| formula | space group | system | functional | remark | result |
|---|---|---|---|---|---|
| MgPt<sub>3</sub>Si | #107 | (116)-oriented surface | ML-r2SCAN meta-GGA | - | surface energy γ 1.5 J m-2 |
| F-43m AlSb(111)A on P-4m2 Si3Ge(112) [diamond structure (110)] | - | - | ML-r²SCAN+rVV10 with HSE06 band edges | - | E<sub>v</sub>(AlSb) - E<sub>v</sub>(Si<sub>3</sub>Ge) -0.2 eV |
| Ca<sub>3</sub>Si<sub>3</sub>B<sub>2</sub>S<sub>8</sub>O<sub>6</sub> | #115 | - | ML-r²SCAN+U | - | estimated energy band gap 2.6 eV |
| Bi2AmO4I | P4/mmm | - | ML-r2SCAN meta-GGA | - | electron effective mass 0.5 m0 |
| Ir(111) on In2O3(110) (bixbyite structure) | - | - | ML-r²SCAN+rVV10 with HSE06 band edges | - | Schottky barrier height for electrons 0.1 eV |
| In<sub>x</sub>Al<sub>1−x</sub>P (x = 0.0625)/In<sub>0.4375</sub>Al<sub>0.5625</sub>As<sub>0.75</sub>P<sub>0.25</sub> heterostructure, strained to In<sub>0.0625</sub>Al<sub>0.9375</sub>P (001) | - | - | ML-HSE06 + SOC | this method failed a lab check | E<sub>v</sub>(In<sub>0.0625</sub>Al<sub>0.9375</sub>P) - E<sub>v</sub>(In<sub>0.4375</sub>Al<sub>0.5625</sub>As<sub>0.75</sub>P<sub>0.25</sub>) -0.9 eV |
| C<sub>8</sub>H<sub>14</sub>O<sub>10</sub> | #14 | neutral O vacancy, O-rich chemical potentials | ML-r²SCAN+rVV10 | - | defect formation enthalpy ΔH<sub>f</sub> 2.7 eV |
| Sc<sub>3</sub>Bi<sub>2</sub>P | #164 | - | ML-r2SCAN meta-GGA | - | elastic shear modulus 42 GPa |